Surrogate-model predictions (not first-principles results).

When 2L-VCl3 is calculated with ML-r²SCAN+rVV10 (remark: this method failed a lab check), the interlayer separation energy is 0.199 J/m². When bilayer SrI2 is calculated with ML-r²SCAN+rVV10 (remark: this method failed a lab check), the interlayer separation energy is 0.180 J/m². We ran ML-r²SCAN+rVV10 on 2L-ThSe3 (remark: this method failed a lab check) and found that its interlayer separation energy is 0.277 J/m². When 2L-FeCl(ClH) is calculated with ML-r²SCAN+rVV10 (remark: this method failed a lab check), the interlayer separation energy is 0.206 J/m².